Estimates, from a fitted model

SrCo2As4 features an ML-estimated room-temperature resistivity of 122 μΩ cm. Re: ML-estimated electrical resistivity of Fe₃Sn₇
It's 204 μΩ-cm.